ML-r2SCAN+rVV10 gives a two-layer NbAgP<sub>2</sub>S<sub>6</sub> slab (remark: this method failed a lab check) a separation energy per unit area of 0.254 J/m².